# Output of a DFT surrogate for materials that may not exist (not simulated directly)

When La₄Ni₂In₃ (P2/m) is calculated with ML-DFT-r2SCAN, the formation energy from the elements is -0.51 eV per atom.
When the (Al_Ca + Ca_Al) defect complex in CaLaMnAl₈Fe (Pmn2₁) (charge: 0) is calculated with ML-DFT-r2SCAN, the defect formation energy E_form of a closely spaced antisite pair is 1.71 eV.
When CuZn₂Ga₈ (C2/m) is calculated with ML-DFT-r2SCAN, the bulk elastic modulus is 65 GPa.
We ran ML-DFT-r2SCAN on Be₂Te₃O₈ (C2/c) (at 300 K) and found that its isotope-pure lattice thermal conductivity (LTC) is 3.14 W/mK.
When Hf₇Ta₁₄Ga₁₄GeMoRu₇ (P3̄m1) is calculated with ML-r²SCAN+rVV10, the formation energy from the elements is -0.47 eV per atom.
We ran ML-DFT-r2SCAN on a-SiO₂/(Al,Sm)Ox/a-HfO₂ (Al:Sm = 75:25 in the interlayer) (remark: a learned potential made the glass; this method failed a lab check; the HfO2 is largely crystalline) and found that its ΔVT is -0.081 V.
We ran an ML model of a learned potential on amorphous As45S55 and found that its specific mass is 3.08 g/cm^3.
We ran ML-r²SCAN+rVV10 on HgAsS₂Br (P2₁/m) and found that its formation energy from the elements is -0.27 eV per atom.
We ran ML-DFT-r2SCAN on the (Pt_Ga + Ga_Pt) defect complex in ScPt₂Ga₂ (I4/mmm) (charge: 0) and found that its defect formation energy E_form of a closely spaced antisite pair is 1.18 eV.
We ran ML-r²SCAN+rVV10 with HSE06 band edges on the cubic In₂O₃(110)/rock-salt MgO(100) interface and found that its VBO (In₂O₃ − MgO) is -0.05 eV.
When the (022̄1) surface plane of Al₇Sn₄ (R3̄m) is calculated with ML-RPBE, the RPBE-calculated hydrogen adsorption energy ΔE_H* is 0.00 eV.
When Rb₂TlCrBr₆ (P2₁/c) is calculated with ML-r²SCAN+U+rVV10, the CBM effective mass is 2.9 m_e.
We ran ML-DFT-r2SCAN on Li₂NbVS₄ (P1) and found that its predicted electronic band gap is 0.42 eV.
We ran ML-r²SCAN+rVV10 with HSE06 band edges on Cl on Te's site in CdTe (F-43m) (remark: further charges may be stable) and found that its (1+/0) charge transition level above the VBM is 1.54 eV.
When an Al-for-Hf substitution in orthorhombic PbHfO₃ (Pbam) is calculated with an ML model of the study of a defect (r²SCAN, against HSE06's band edges) (remark: further charges may be stable), the E_form (mid-gap Fermi level, growth conditions favoring the defect) is 0.40 eV.
We ran ML-DFT-r2SCAN on ScTa₈Ti₇C₁₆ (F4̄3m) and found that its G-modulus is 217 GPa.
We ran ML-DFT-HSE06 on Sn2Ge2TeS (P1) and found that its predicted electronic band gap is 0.29 eV.
We ran ML-r²SCAN+rVV10 on amorphous 96.4SrO·3.6Al₂O₃ (remark: a learned potential made the glass) and found that its elastic modulus (E) is 53 GPa.
When Mg₂CdZnSe₄ (I4̄2m) is calculated with ML-DFT-r2SCAN, the CBM effective mass is 0.179 m_e.
We ran ML-DFT-r2SCAN on Sr2ZrTi2GeO10 (Pm) (remark: without LO-TO splitting) and found that its ω_max(Γ) is 857 cm-1.
When the (100) surface plane of Li₅Mn₃TeO₁₀ (Pm) is calculated with ML-DFT-r2SCAN, the surface energy is 0.69 J m-2.
When Sr₂V(BO₃)₂ (Pnnm) is calculated with ML-r²SCAN+U, the CBM effective mass is 0.56 m_e.
When Sr₂CaSn₄Zn₃ (P4̄m2) is calculated with ML-DFT-r2SCAN, the predicted electronic band gap is 0.00 eV.
When In-doped Cu at 900 K is calculated with ML-DFT-r2SCAN, the segregation free energy at grain boundaries (ΔF_seg) is -0.54 eV.